{"compound": "Pm-3m TlBr(100) on P42/mnm SnO2(110)", "method": "ML-r2SCAN+rVV10", "remark": "this method failed a lab check", "interface separation energy [J m⁻²]": 0.52}
{"compound": "Pm-3m TmMg(110) on R-3m Bi2Te3(0001)", "method": "ML-r2SCAN+rVV10", "remark": "this method failed a lab check", "interface separation energy [J m⁻²]": 1.71}
{"compound": "rock-salt MgO (100)/hexagonal SrP (10-10) interface", "method": "ML-r2SCAN+rVV10", "remark": "this method failed a lab check", "interface separation energy [J m⁻²]": 0.69}
{"compound": "tetragonal Si3Ge (110) [diamond structure (100)]/cubic Nb3Pt (111) interface", "method": "ML-r2SCAN+rVV10", "remark": "this method failed a lab check", "interface separation energy [J m⁻²]": 3.96}